1. C10H18N2O7 (Pc): ML-r²SCAN+rVV10 minimum lattice thermal conductivity κ_min 1.40 W/(m K)
2. Na4SI2 (I4/mmm): ML-r²SCAN minimum lattice thermal conductivity κ_min 0.402 W/(m K)